These calculated values have been blurred a little, so none is exact.

Question: For monolayer arsenene stacked on monolayer BiClTe, what is the conduction band lineup (arsenene measured from BiClTe) in approximate r2SCAN+rVV10 with HSE06 band edges? Answer: about 0.85 eV.
If approximate r2SCAN+rVV10 with HSE06 band edges is used for monolayer InOBr stacked on monolayer GaS, the resulting conduction band lineup (InOBr measured from GaS) is about -0.78 eV.
The value we adopt for the approximate r2SCAN+rVV10 with HSE06 band edges conduction band lineup (GeSe measured from GeH) of GeSe on GeH is 0.3 eV.
In the approximate r2SCAN+rVV10 with HSE06 band edges description of monolayer MoSSe stacked on monolayer PdSe2, the conduction band lineup (MoSSe measured from PdSe2) is -0.10 eV.
The value we adopt for the approximate r2SCAN+rVV10 with HSE06 band edges conduction band lineup (PtTeSe measured from SnS) of monolayer PtTeSe stacked on monolayer SnS is -1.04 eV.
Approximate r2SCAN+rVV10 with HSE06 band edges | monolayer GaSe stacked on monolayer GeSe | conduction band lineup (GaSe measured from GeSe) | about -0.11 eV
The approximate r2SCAN+rVV10 with HSE06 band edges functional places the conduction band lineup (MgI2 measured from InSe) for monolayer MgI2 stacked on monolayer InSe at 1.42 eV.
The approximate r2SCAN+rVV10 with HSE06 band edges conduction band lineup (PtTeSe measured from WTeS) for PtTeSe on WTeS is about -0.2 eV.
As for monolayer HfS2 stacked on monolayer ZrS3, the conduction band lineup (HfS2 measured from ZrS3) with approximate r2SCAN+rVV10 with HSE06 band edges comes out at about -0.2 eV.
Using approximate r2SCAN+rVV10 with HSE06 band edges, we find that the conduction band lineup (PtTe2 measured from PtS2) for monolayer PtTe2 stacked on monolayer PtS2 is about 0.5 eV.
For monolayer BiOCl stacked on monolayer HfNBr, we find the approximate r2SCAN+rVV10 with HSE06 band edges conduction band lineup (BiOCl measured from HfNBr) to be about -0.10 eV.
Evaluating the conduction band lineup (MoSTe measured from PdSe2) for monolayer MoSTe stacked on monolayer PdSe2 with approximate r2SCAN+rVV10 with HSE06 band edges gives 0.00 eV.
